Approximate values from a learned model for known or invented materials:

Q: What does an ML model of a dielectric-dependent hybrid + SOC give for the junction between Ca0.5Pb0.5Zr0.25Ti0.75O3 and AgNbO3 grown on KTaO3(001) (remark: this method failed a lab check)?
A: The Ev(Ca0.5Pb0.5Zr0.25Ti0.75O3) - Ev(AgNbO3) is 0.41 eV.

Q: What does an ML model of a dielectric-dependent hybrid + SOC give for the junction between AgNbO3 and La0.5Bi0.5Sc0.5In0.5O3 grown on KTa0.5Nb0.5O3(001) (remark: this method failed a lab check)?
A: The Ev(AgNbO3) - Ev(La0.5Bi0.5Sc0.5In0.5O3) is 0.01 eV.

Task: estimate the ML model of a dielectric-dependent hybrid + SOC result for the junction between Sr0.5Ca0.5TiO3 and CaTiO3 grown on Ba0.5Sr0.5TiO3(001) (remark: this method failed a lab check).
Answer: Ev(Sr0.5Ca0.5TiO3) - Ev(CaTiO3) 0.12 eV

Q: What does an ML model of a dielectric-dependent hybrid + SOC give for the junction between KTaO3 and BiAlO3 grown on La0.5Y0.5Al0.5Lu0.5O3(001) (remark: this method failed a lab check)?
A: The Ev(KTaO3) - Ev(BiAlO3) is -0.62 eV.

Task: estimate the ML model of a dielectric-dependent hybrid + SOC result for the junction between AgNbO3 and SrZr0.75Hf0.25O3 grown on NaNbO3(001) (remark: this method failed a lab check).
Answer: Ev(AgNbO3) - Ev(SrZr0.75Hf0.25O3) 1.31 eV

Task: estimate the ML model of a dielectric-dependent hybrid + SOC result for the junction between NaNbO3 and LaAl0.5In0.5O3 grown on CaTiO3(001) (remark: this method failed a lab check).
Answer: Ev(NaNbO3) - Ev(LaAl0.5In0.5O3) -0.11 eV

Q: What does an ML model of a dielectric-dependent hybrid + SOC give for the junction between SrSnO3 and BaZr0.75Sn0.25O3 grown on SrTiO3(001) (remark: this method failed a lab check)?
A: The Ev(SrSnO3) - Ev(BaZr0.75Sn0.25O3) is -0.30 eV.

Q: What does an ML model of a dielectric-dependent hybrid + SOC give for the junction between Sr0.5Pb0.5TiO3 and Ba0.5Sr0.5GeO3 grown on BaTi0.5Sn0.5O3(001) (remark: this method failed a lab check)?
A: The Ev(Sr0.5Pb0.5TiO3) - Ev(Ba0.5Sr0.5GeO3) is 0.67 eV.

Task: estimate the ML model of a dielectric-dependent hybrid + SOC result for the junction between K0.5Ag0.5NbO3 and Ba0.5Sr0.5Hf0.5Ge0.5O3 grown on SrSnO3(001) (remark: this method failed a lab check).
Answer: Ev(K0.5Ag0.5NbO3) - Ev(Ba0.5Sr0.5Hf0.5Ge0.5O3) 0.69 eV

Q: What does an ML model of a dielectric-dependent hybrid + SOC give for the junction between KTa0.25Nb0.75O3 and AgNbO3 grown on CaSnO3(001) (remark: this method failed a lab check)?
A: The Ev(KTa0.25Nb0.75O3) - Ev(AgNbO3) is -0.87 eV.

Q: What does an ML model of a dielectric-dependent hybrid + SOC give for the junction between KTaO3 and Ba0.5Sr0.5ZrO3 grown on SrTiO3(001) (remark: this method failed a lab check)?
A: The Ev(KTaO3) - Ev(Ba0.5Sr0.5ZrO3) is 0.05 eV.

Q: What does an ML model of a dielectric-dependent hybrid + SOC give for the junction between PbTiO3 and KNbO3 grown on AgTaO3(001) (remark: this method failed a lab check)?
A: The Ev(PbTiO3) - Ev(KNbO3) is 1.08 eV.

Q: What does an ML model of a dielectric-dependent hybrid + SOC give for the junction between β-(In0.125Lu0.875)2O3 and β-(In0.25Ga0.75)2O3 grown on β-In0.25Ga1.75O3(−201) (remark: this method failed a lab check)?
A: The Ev(β-In0.25Lu1.75O3) - Ev(β-In0.5Ga1.5O3) is 0.58 eV.

Task: estimate the ML model of a dielectric-dependent hybrid + SOC result for SrHf0.5Ti0.5O3/NaNbO3 on CaZr0.75Ti0.25O3(001) (remark: this method failed a lab check).
Answer: Ev(SrHf0.5Ti0.5O3) - Ev(NaNbO3) -0.27 eV

Q: What does an ML model of a dielectric-dependent hybrid + SOC give for β-Al0.5In0.5GaO3/β-Al0.5In0.25Ga1.25O3 on β-In0.25Ga1.75O3(−201) (remark: this method failed a lab check)?
A: The Ev(β-Al0.5In0.5GaO3) - Ev(β-Al0.5In0.25Ga1.25O3) is 0.19 eV.

Task: estimate the ML model of a dielectric-dependent hybrid + SOC result for the junction between β-Al0.25In0.25Ga1.5O3 and β-(Al0.25Ga0.75)2O3 grown on β-AlGaO3(010) (remark: this method failed a lab check).
Answer: Ev(β-Al0.25In0.25Ga1.5O3) - Ev(β-Al0.5Ga1.5O3) 0.00 eV

Task: estimate the ML model of a dielectric-dependent hybrid + SOC result for the junction between NaSbO3 and Ba0.5Sr0.5Hf0.25Ti0.75O3 grown on YLuO3(001) (remark: this method failed a lab check).
Answer: Ev(NaSbO3) - Ev(Ba0.5Sr0.5Hf0.25Ti0.75O3) -0.64 eV

Q: What does an ML model of a dielectric-dependent hybrid + SOC give for the junction between Sr0.5Pb0.5TiO3 and KNbO3 grown on NaTaO3(001) (remark: this method failed a lab check)?
A: The Ev(Sr0.5Pb0.5TiO3) - Ev(KNbO3) is 1.23 eV.

Task: estimate the ML model of a dielectric-dependent hybrid + SOC result for β-Al0.75In0.5Ga0.75O3/β-Al1.25Ga0.75O3 on β-Al0.75Ga1.25O3(−201) (remark: this method failed a lab check).
Answer: Ev(β-Al0.75In0.5Ga0.75O3) - Ev(β-Al1.25Ga0.75O3) 0.68 eV

Q: What does an ML model of a dielectric-dependent hybrid + SOC give for the junction between KTa0.25Nb0.75O3 and KTaO3 grown on La0.5Bi0.5LuO3(001) (remark: this method failed a lab check)?
A: The Ev(KTa0.25Nb0.75O3) - Ev(KTaO3) is 0.19 eV.

Q: What does an ML model of a dielectric-dependent hybrid + SOC give for LaSc0.75Y0.25O3/Sr0.5Pb0.5Sn0.5Ti0.5O3 on Ba0.5Sr0.5ZrO3(001) (remark: this method failed a lab check)?
A: The Ev(LaSc0.75Y0.25O3) - Ev(Sr0.5Pb0.5Sn0.5Ti0.5O3) is -0.61 eV.

Task: estimate the ML model of a dielectric-dependent hybrid + SOC result for the junction between CaSnO3 and K0.5Ag0.5Ta0.5Sb0.5O3 grown on SrTiO3(001) (remark: this method failed a lab check).
Answer: Ev(CaSnO3) - Ev(K0.5Ag0.5Ta0.5Sb0.5O3) -0.67 eV

Task: estimate the ML model of a dielectric-dependent hybrid + SOC result for the junction between KTa0.5Nb0.5O3 and La0.5Y0.5Al0.25Sc0.75O3 grown on KTa0.5Nb0.5O3(001) (remark: this method failed a lab check).
Answer: Ev(KTa0.5Nb0.5O3) - Ev(La0.5Y0.5Al0.25Sc0.75O3) 0.04 eV

Task: estimate the ML model of a dielectric-dependent hybrid + SOC result for the junction between PbSn0.25Ti0.75O3 and SrTiO3 grown on SrTiO3(001) (remark: this method failed a lab check).
Answer: Ev(PbSn0.25Ti0.75O3) - Ev(SrTiO3) 0.77 eV